Machine-learning estimates for possibly hypothetical materials (not first-principles results):

ML-r²SCAN+rVV10 run on δ-NbN(100) on a ZnF₂(110) substrate (remark: this method failed a lab check) finished: ideal work of separation (W_sep) = 1.16 J/m²
ML-r²SCAN+rVV10 run on Pm-3m LiTl(100) on F-43m ZnTe(110), fit 2 (remark: this method failed a lab check) finished: ideal work of separation (W_sep) = 0.80 J/m²
ML-r²SCAN+rVV10 run on PdSi(101) on a WS₂(0001) substrate (remark: this method failed a lab check) finished: ideal work of separation (W_sep) = 0.58 J/m²
ML-r²SCAN+rVV10 run on GeSe(001) on a CaGa₂As₂(101̄4) substrate (remark: this method failed a lab check) finished: ideal work of separation (W_sep) = 0.60 J/m²